{"formula": "Mo2NiRh", "sg": "P4/mmm, tetragonal", "xc": "ML-r²SCAN", "interband imaginary permittivity ε″ at 1.25 eV": 53}